Within ML-r²SCAN, Zr2Ni3CuAl2 (P3m1) is found to have a reflectance (633 nm) of 43.4 %.
Within ML-r²SCAN, Y2TiPt3Si4 (#115) is found to have a reflectance (633 nm) of 51.6 %.
ZnMoRhNi (#47) was studied in ML-r²SCAN, where its reflectance (633 nm) equals 64.0 %.
AgIn2S4 (Fd-3m) was studied in ML-r²SCAN+rVV10, where its reflectance (633 nm) equals 8.4 %.
Within ML-r²SCAN, Eu3Te2F4 (#139) is found to have a reflectance (633 nm) of 12.1 %.
Sc11Ru4 (#225) was studied in ML-r²SCAN, where its reflectance (633 nm) equals 51.5 %.
Within ML-r²SCAN, LaCu2GaSi (#107) is found to have a reflectance (633 nm) of 47.0 %.
Within ML-r²SCAN, HfNi3Ga2 (P63/mmc) is found to have a reflectance (633 nm) of 49.6 %.
Sr2Ir5O4 (#69) was studied in ML-r²SCAN, where its reflectance (633 nm) equals 52.3 %.
Ti2NbGa6Pd (#65) was studied in ML-r²SCAN+rVV10, where its reflectance (633 nm) equals 53.1 %.
ScTi3Cu2 (#65) was studied in ML-r²SCAN, where its reflectance (633 nm) equals 57.2 %.
Sc3TaCo4 (#47) was studied in ML-r²SCAN, where its reflectance (633 nm) equals 46.0 %.